Surrogate-model predictions

With ML-estimated r2SCAN+rVV10, we obtain for Pm-3n Mo3Si(100) on top of C2/m In2Ge2O7(010) (remark: this method failed a lab check: work of separation) an interface separation energy of 2.28 J/m².
Calculations on Fm-3m Th(110) on top of P6_3/mmc Cr2AlC(0001) with ML-estimated r2SCAN+rVV10 yield an interface separation energy of 3.12 J/m².
With ML-estimated r2SCAN+rVV10, we obtain for P-6m2 ZrTe(10-10) on top of F-43m InAs(100) (remark: this method failed a lab check: work of separation) an interface separation energy of 0.43 J/m².
Calculations on Fm-3m Li3Sb(100) on top of Fm-3m CaO(100) with ML-estimated r2SCAN+rVV10 yield an interface separation energy of 0.9 J/m².
With ML-estimated r2SCAN+rVV10, we obtain for Pm-3m FeNi3(100) on top of P4/mmm MnPt(001) an interface separation energy of 4.67 J/m².
Calculations on R-3m NaN3(11-20) on top of I4/mmm Ca2ZnN2(110) with ML-estimated r2SCAN+rVV10 yield an interface separation energy of 0.36 J/m².
Calculations on I4_1/amd Mo2N(100) on top of P4/mbm Mo3B2(110) with ML-estimated r2SCAN+rVV10 yield an interface separation energy of 4.61 J/m².
Calculations on Pm-3m PrHg(110) on top of P2_1/c Ca3WO6(010) with ML-estimated r2SCAN+rVV10 (remark: this method failed a lab check: work of separation) yield an interface separation energy of 1.63 J/m².
With ML-estimated r2SCAN+rVV10, we obtain for Fm-3m PaAs(100) on top of Fm-3m ThN(100) an interface separation energy of 1.66 J/m².
With ML-estimated r2SCAN+rVV10, we obtain for Pm-3m ThTe(111) on top of R-3c FeBO3(0001) (remark: this method failed a lab check: work of separation) an interface separation energy of 3.06 J/m².
Calculations on a film of Na(110) on Ti-terminated Ti2SC(0001) with ML-estimated r2SCAN+rVV10 (remark: this method has passed no lab check, and failed one on pairs that react) yield a work of interfacial separation per unit area of 1.24 J/m².
With ML-estimated r2SCAN+rVV10, we obtain for P6_3/mmc Ru(10-11) on top of Fm-3m VH2(110) an interface separation energy of 3.96 J/m².
Calculations on Fd-3m ZrMo2(111) on top of Pnma YFeO3(110) with ML-estimated r2SCAN+rVV10 (remark: this method failed a lab check: work of separation) yield an interface separation energy of 3.5 J/m².
Calculations on Fm-3m ZrO2(111) on I41/a ZrGeO4(112) with ML-estimated r2SCAN+rVV10 yield an interface separation energy of 2.72 J/m².
With ML-estimated r2SCAN+rVV10, we obtain for Pm-3m LaZn(111) on P-31c Ti3O(10-10) an interface separation energy of 2.72 J/m².
Calculations on Pm-3m HfIr3(100) on top of Fm-3m Pt(111) with ML-estimated r2SCAN+rVV10 yield an interface separation energy of 5.59 J/m².